Properties predicted by machine learning for known or invented materials

CoPdZn5 [P4/mmm] / ML-r²SCAN / density of states at the Fermi energy including spin-orbit interaction 0.36 per eV per atom